These calculated values have been blurred a little, so none is exact

GaN, Ca–H complex (Ca<sub>Ga</sub>–H<sub>i</sub>)
functional: approximate hybrid DFT (HSE06)
association energy for E<sub>F</sub> at the VBM (positive = bound): 1.11 eV

β-Ga<sub>2</sub>O<sub>3</sub>, Fe–Ge complex (Fe<sub>Ga</sub>–Ge<sub>Ga</sub>)
functional: approximate hybrid DFT (HSE06)
association energy for (Fe<sub>Ga</sub>-Ge<sub>Ga</sub>)<sup>••</sup> formed from Fe<sub>Ga</sub><sup>•</sup> + Ge<sub>Ga</sub><sup>•</sup> (positive = bound): -0.4 eV

zinc-blende GaAs [F-43m], Mg on Ga's site next to Si on As's site
functional: approximate hybrid DFT (HSE06)
association energy for neutral pair from neutral constituents (positive = bound): -0.02 eV

α-quartz SiO2 [P3221], C on Si's site next to F on O's site
functional: approximate hybrid DFT (HSE06)
association energy for (C<sub>Si</sub>-F<sub>O</sub>)′ formed from C<sub>Si</sub><sup>×</sup> + F<sub>O</sub>′ (positive = bound): 0.49 eV

α-Al2O3 [R-3c], C on Al's site next to Ge on Al's site
functional: approximate hybrid DFT (HSE06)
association energy for (C<sub>Al</sub>-Ge<sub>Al</sub>)<sup>••</sup> formed from C<sub>Al</sub><sup>•</sup> + Ge<sub>Al</sub><sup>•</sup> (positive = bound): 0.51 eV

HfZrO<sub>4</sub> [Pc], Sr–Ta complex (Sr<sub>Hf</sub>–Ta<sub>Hf</sub>), an ordered alloy
functional: approximate hybrid DFT (HSE06)
association energy for (Sr<sub>Hf</sub>-Ta<sub>Hf</sub>)′′ formed from Sr<sub>Hf</sub>′′ + Ta<sub>Hf</sub><sup>×</sup> (positive = bound): 0.45 eV

monoclinic HfO<sub>2</sub>, N–N complex (N<sub>O</sub>–N<sub>O</sub>)
functional: approximate hybrid DFT (HSE06)
remark: N_O–N_O(+6) may not be converged
association energy for (N<sub>O</sub>-N<sub>O</sub>)<sup>••••••</sup> formed from N<sub>O</sub><sup>••</sup> + N<sub>O</sub><sup>••••</sup> (positive = bound): 1.5 eV

diamond cubic Si [Fd-3m], interstitial H next to interstitial H
functional: approximate hybrid DFT (HSE06)
association energy for (H<sub>i</sub>-H<sub>i</sub>)<sup>×</sup> formed from H<sub>i</sub>′ + H<sub>i</sub><sup>•</sup> (positive = bound): 2.07 eV